We used a machine-learned model to estimate what the named method would give for every value below; these are not calculations or measurements. Some random noise has been added.

With estimated r²SCAN+rVV10, the relaxed separation work (lower of the values for leaving the impurity on the film or on the substrate) for an overlayer of Au(001) on ZrSiO₄(101) with fluorine at a coverage of 0.82 ML at the buried interface (remark: this method failed a lab check: a work of adhesion's change between two substrates) is 1.6 J/m^2.
For Mo(110) in contact with Mo₂N(001) across an interface containing an amount of chlorine equivalent to 0.62 ML (remark: not checked against measurements), estimated r2SCAN gives the interfacial work of separation as 0.6 J/m^2.
The short answer is that the estimated r2SCAN relaxed work of adhesion for Bi(0001) deposited over an amount of hydrogen equivalent to 1.86 ML on GaN(10-10) (remark: not checked against measurements) is 0.0 J/m^2.
The estimated r2SCAN data give the relaxed adhesion energy (work per area to split the interface, minimized over which surface keeps the impurity) for the Na(110)/BaO(001) boundary decorated with 0.90 ML of carbon (remark: not checked against measurements) as 0.1 J/m^2.
Estimated work of separation (relaxed, with the impurity staying on whichever surface gives the lower energy) for Y₂O₃(110) covered first with 10.1 chromium atoms per square nanometre and then with TiN(001) (remark: not checked against measurements) (estimated r2SCAN): about 2.0 J/m^2.
For PdSi(011) covered first with silicon at a dose of 6.0e14 cm^-2 and then with La(111) (remark: not checked against measurements), we find the estimated r2SCAN interfacial work of separation to be about 1.9 J/m^2.
The estimated r2SCAN value of the work of separation (relaxed, with the impurity staying on whichever surface gives the lower energy) for B-terminated TiB₂(0001) coated with Mo(110), with 3.9e14 chlorine atoms per square centimetre at the boundary (remark: not checked against measurements) is about 0.9 J/m^2.
The estimated r²SCAN+rVV10 functional places the relaxed work of separation (impurity left on the energetically preferred surface) for the Pt(111)/PtCoO₂(01-12) interface with carbon at a dose of 1.2e15 cm^-2 (remark: this method has passed no lab check, and failed one on pairs that react) at about 1.94 J/m^2.
The predicted film-substrate work of separation (including relaxation, with the impurity remaining on the surface where it is more stable) for Nb(110) on Ta-terminated Ta₂B(001) with fluorine at a dose of 9.0e14 cm^-2 trapped beneath the film (remark: not checked against measurements), using estimated r2SCAN, is 1.2 J/m^2.
Next is a layer of Tl(0001) on a substrate of LiTaO₃(10-10) with oxygen impurities at 1.1e15 cm⁻² sandwiched between them (remark: not checked against measurements), where estimated r2SCAN puts the film-substrate work of separation (including relaxation, with the impurity remaining on the surface where it is more stable) at 0.1 J/m^2.
Estimated r²SCAN+rVV10 predicts the relaxed work of separation (impurity left on the energetically preferred surface) for W(110) in contact with PtSi(111) across an interface containing oxygen at a coverage of 0.17 ML (remark: this method has passed no lab check, and failed one on pairs that react) to be about 3.6 J/m^2.
The relaxed adhesion energy (work per area to split the interface, minimized over which surface keeps the impurity) obtained with estimated r²SCAN+rVV10 for the Pd(001)-on-β-silicon nitride-structured Si₃N₄(0001) interface carrying sulfur at 8.0 atoms per nm² (remark: this method failed its lab check) is about 0.7 J/m^2.
